Properties predicted by machine learning for real and hypothetical materials (not simulated directly)

Ac9Ge3O2 (Aea2) by ML-r2SCAN => shear modulus μ 24.1 GPa
CoNi15 (P4/mmm) by ML-r2SCAN => shear modulus μ 108 GPa
Sr3Be4Si4B4O21 (Pc) by ML-r2SCAN => shear modulus μ 85 GPa
InMg2Sn2 (P4/mbm) by ML-r2SCAN => shear modulus μ 9.6 GPa
La4RhSc3Tl (R-3) by ML-r2SCAN+rVV10 => shear modulus μ 18.5 GPa
C2Hf3Te2 (R-3m) by ML-PBEsol => shear modulus μ 36.6 GPa
AsB2P (I-42d) by ML-r2SCAN => shear modulus μ 158 GPa
TlSbHg4S4 (F-43m) by ML-r2SCAN+rVV10 => shear modulus μ 8.8 GPa
B4LaMn (Pbam) by ML-r2SCAN => shear modulus μ 153 GPa
BaF7W (P21/m) by ML-r2SCAN+U => shear modulus μ 17.3 GPa
CeN6ZnZr3 (Cmc21) by ML-r2SCAN => shear modulus μ 98 GPa
Ba2C7Hf3N4Tl (Pmm2) by ML-r2SCAN => shear modulus μ 52 GPa